Estimates for ideal, clean interfaces

Compound  Theory  Remark  Result
B1 magnesium oxide (100) on top of ReO3-type scandium fluoride (100)  surrogate r²SCAN+rVV10  -  work per unit area to separate the interface into two free surfaces 0.4 J m⁻²
cubic zinc aluminate (110) on top of cubic cesium lead bromide (110)  surrogate r²SCAN+rVV10  -  work per unit area to separate the interface into two free surfaces 0.6 J m⁻²
cubic iron(110) on top of orthorhombic germanium difluoride (101)  surrogate r²SCAN+rVV10  this method failed a lab check: work of separation  work per unit area to separate the interface into two free surfaces 1.5 J m⁻²
P4/mbm RbAlF4(001) on R-3m Ge4As2Te7(0001)  surrogate r²SCAN+rVV10  -  work per unit area to separate the interface into two free surfaces 0.2 J m⁻²
trigonal hafnium ditelluride (0001) on top of rhombohedral RbNdS₂(101̄4)  surrogate r²SCAN+rVV10  this method failed a lab check: work of separation  work per unit area to separate the interface into two free surfaces 0.3 J m⁻²
PbFCl-type NdSF(001) on top of rhombohedral Sr₃P₂O₈(0001)  surrogate r²SCAN+rVV10  -  work per unit area to separate the interface into two free surfaces 0.4 J m⁻²
indium(101) on Ca-terminated calcium titanate (010)  surrogate r²SCAN+rVV10  this method failed a lab check: a work of adhesion's change between two substrates  reversible work per unit area to separate the interface into two free surfaces 0.6 J m⁻²
Cmcm NiB(010) on Cmcm LaRh(111)  surrogate r²SCAN+rVV10  -  work per unit area to separate the interface into two free surfaces 2.9 J m⁻²